Estimates, from a fitted model

# ML-estimated band-gap energy [electron volts]; ML-estimated enthalpy of formation [eV/atom]
Bi0.2Sb0.8O 1.67 -1.2
Cu0.7Tl0.3GaTe2 1.00 -0.37
CdTeS3 (Pnma) 1.94 -0.29
SiNi0.8Co0.2Te0.028O3 3.87 -2.4
Ba1 Cd1 Cu2 Se4 1.28 -0.8
Cr6 S10 Zn1 1.22 -0.9
Na5.76Li0.24MnTe4 2.42 -1.0
ordered Al2Se1.5S1.5 3.51 -1.3
SrIr0.5W0.5O3 (Cmcm) 1.63 -2.4
chlorine monofluoride 3.67 -0.50
F4 Li2 Zn1 8.37 -3.0
Cl1 H2 P1 Y2 (P-3m1, No. 164) 1.98 -1.5
CoC2S2P0.2N1.8 2.89 0.12
Li2TeSO6 4.82 -1.8
Hg3S2I1.97Br0.03 2.26 -0.33
Li3 N3 W1 2.77 -0.76